Approximate values: calculated results with some random noise added.

In the case of the F-Mg pair ($\mathrm{F_{O}}$–$\mathrm{Mg_{Al}}$) in theta-Al$_{2}$O$_{3}$, the E$_{CBM}$ - E(0/2-) from approximate HSE06 hybrid DFT is about 0.2 eV.
Approximate HSE06 hybrid DFT puts the E$_{CBM}$ - E(2+/0) for the Ca-S pair ($\mathrm{Ca_{Hf}}$–$\mathrm{S_{O}}$) in m-HfO$_{2}$ at about 3.6 eV.
Note on the Pt-Te pair ($\mathrm{Pt_{Si}}$–$\mathrm{Te_{Si}}$) in c-Si: E$_{CBM}$ - E(+/0) with approximate HSE06 hybrid DFT is about 0.9 eV.
The approximate HSE06 hybrid DFT data give the E$_{CBM}$ - E(2+/0) for an oxygen divacancy ($\mathrm{V_{O}}$–$\mathrm{V_{O}}$) in alpha-OSn (P4/nmm) as 0.7 eV.
Within the approximate HSE06 hybrid DFT approximation, the E$_{CBM}$ - E(0/-) for the Zn-H pair ($\mathrm{Zn_{Sn}}$–$\mathrm{H_{i}}$) in rutile O$_{2}$Sn (P4$_{2}$/mnm) takes the value 1.7 eV.
The table lists the approximate HSE06 hybrid DFT E$_{CBM}$ - E(0/-) for Zn on Si's site next to a vacancy of Si in diamond cubic Si (Fd-3m) as about 0.73 eV.
For a system consisting of the Li-Mg pair ($\mathrm{Li_{Ga}}$–$\mathrm{Mg_{Ga}}$) in wurtzite GaN, the approximate HSE06 hybrid DFT E$_{CBM}$ - E(2-/3-) is about 1.57 eV.
The approximate HSE06 hybrid DFT data give the E$_{CBM}$ - E(2+/+) for the Cl-Re pair ($\mathrm{Cl_{S}}$–$\mathrm{Re_{W}}$) in 2H-S$_{2}$W (P6$_{3}$/mmc) (remark: at or just beyond a band edge in HSE06) as 1.6 eV.
Note on the C-H pair ($\mathrm{C_{N}}$–$\mathrm{H_{i}}$) in wurtzite AlN: E$_{CBM}$ - E(0/2-) with approximate HSE06 hybrid DFT is 0.40 eV.
We report the approximate HSE06 hybrid DFT E$_{CBM}$ - E(2+/+) for the Mn-N pair ($\mathrm{Mn_{Ga}}$–$\mathrm{N_{i}}$) in wurtzite GaN as about 2.6 eV.
The approximate HSE06 hybrid DFT data give the E$_{CBM}$ - E(0/-) for substitutional C on the O site ($\mathrm{C_{O}}$) in α-Al$_{2}$O$_{3}$ (R$\bar{3}$c) as about 4.11 eV.
[approximate HSE06 hybrid DFT] The E$_{CBM}$ - E(0/-) for the Zn-F pair ($\mathrm{Zn_{Ga}}$–$\mathrm{F_{i}}$) in wurtzite GaN (remark: Zn_Ga–F_i can rearrange into a lower defect) is 1.91 eV.
Within the approximate HSE06 hybrid DFT approximation, the E$_{CBM}$ - E(0/-) for the In-Ta pair ($\mathrm{In_{Hf}}$–$\mathrm{Ta_{Hf}}$) in monoclinic HfO$_{2}$ (P2$_{1}$/c) takes the value 1.2 eV.
According to approximate HSE06 hybrid DFT, the E$_{CBM}$ - E(0/2-) for the N-H pair ($\mathrm{N_{O}}$–$\mathrm{H_{i}}$) in rhombohedral AlLaO$_{3}$ equals 0.8 eV.
